Estimates, from a fitted model

compound | ML-estimated fundamental band gap [eV]
PbH$_5$CI$_{0.6}$Br$_{2.4}$N$_2$: 2.7
ErTmNb2O8: 4.7
Ca3CoIrO6: 0.71
In6PbSe10 (space group P3221): 1.7
K$_2$Sn$_2$Cl$_{0.78}$F$_{2.22}$I$_3$ (space group Pm-3m): 2.5
ZnAl$_{0.7}$In$_{0.3}$GaTe$_4$: 1.7
Sb$_{1.95}$Ta$_{0.05}$S$_3$: 1.7
Li$_2$SiTeO$_6$: 5.1